These calculated values have been blurred a little, so none is exact

[approximate DFT-HSE06] theta-Al2O3 in No. 12, F–H defect pair (F(O)–H(i)): pair binding energy ((F(O)-H(i))[2+] formed from F(O)[+] + H(i)[+], isolated defects minus complex) = -0.55 eV
[approximate DFT-HSE06] h-BN, Be–Be defect pair (Be(B)–Be(B)): pair binding energy (n-type limit, EF = Ec, isolated defects minus complex) = -1.29 eV
[approximate DFT-HSE06] 4H-SiC in P63mc, B on C's site next to a vacancy of C: pair binding energy (n-type limit, EF = Ec, isolated defects minus complex) = -0.53 eV
[approximate DFT-r2SCAN] ordered Hf0.5Zr0.5O2 in No. 7, Au hopping between interstitial positions, ordered ferroelectric, triply positive (remark: r2SCAN's barrier changed by +0.33 eV from the smaller supercell to the larger, so it may not be converged in the cell's size): barrier to migration in the [1 0 0] direction = 1.66 eV
[approximate DFT-HSE06] low quartz (SiO2), As–As defect pair (As(Si)–As(Si)) (remark: the host may rearrange around As_Si–As_Si(0); the host may rearrange around As_Si–As_Si(-2)): transition level (0/2-) above Ev = 5.16 eV
[approximate DFT-HSE06] AlN in P63mc, Au migration by the interstitial mechanism, wurtzite, charge +1: 2D migration barrier in the (0 0 1) plane = 1.3 eV
[approximate DFT-HSE06] wurtzite GaN in P63mc, As on N's site next to a vacancy of Ga (remark: As_N–v_Ga(0) can rearrange into a lower defect; As_N–v_Ga can rearrange into a lower defect): pair binding energy (neutral defects, isolated defects minus complex) = 3.58 eV
[approximate DFT-HSE06] bixbyite In2O3 in Ia-3, F on O's site next to F on O's site: pair binding energy (Fermi level at the host's own trapped hole's level, isolated defects minus complex) = -0.46 eV
[approximate DFT-HSE06] monoclinic HfO2, C–Y defect pair (C(O)–Y(Hf)): triple acceptor level (2-/3-) above Ev = 3.47 eV
[approximate DFT-r2SCAN] ZnO in P63mc, Cd migration by the vacancy mechanism, wurtzite, on Zn's site, paired with a vacancy of Zn, charge -2: 3D migration barrier = 0.94 eV
[approximate DFT-HSE06] c-Si, Au–C defect pair (Au(Si)–C(Si)): pair binding energy ((Au(Si)-C(Si))[+] formed from Au(Si)[+] + C(Si)[0], isolated defects minus complex) = 0.55 eV
[approximate DFT-HSE06] beta-Ga2O3 in C2/m, Li on Ga's site next to Ti on Ga's site: pair binding energy (neutral defects, isolated defects minus complex) = 3.51 eV